Surrogate-model predictions for known or invented materials.

formula & symmetry & theory & result \\
\hline
mercury indium selenide & P1 & ML-HSE & electronic permittivity 7.08 \\
V₂FeInO₈ & P1̄ & ML-HSE06, on the structure from r2SCAN+U & electronic permittivity 4.56 \\
Nb₂Ti₆La₅K₃O₂₆ & P2 & ML-r2SCANh & electronic permittivity 4.60 \\
lanthanum indate & Imma & ML-HSE06, on the structure from r2SCAN & electronic permittivity 4.22 \\
IrP2 & P21/c & ML-HSE & electronic permittivity 14.0 \\
ZnGaAlGeN4 & I-4 & ML-HSE & electronic permittivity 4.95 \\
Bi₃Sb₂AsSe₉ & P1̄ & ML-r²SCAN & electronic permittivity 13.8 \\
Y₂Ba₉O₁₂ & P3̄m1 & ML-r²SCAN & electronic permittivity by r2SCAN 3.89 \\
MgGa2ZrN4 & P1 & ML-r²SCAN & electronic permittivity 5.64 \\
AgAcSe₂ & P2₁/c & ML-HSE & electronic permittivity 7.35 \\
Cr₂BaF₁₀ & C2 & ML-HSE & electronic permittivity 2.43 \\
CdTi₄As₆O₂₄ & P2₁/c & ML-r²SCAN & electronic permittivity by r2SCAN 3.79 \\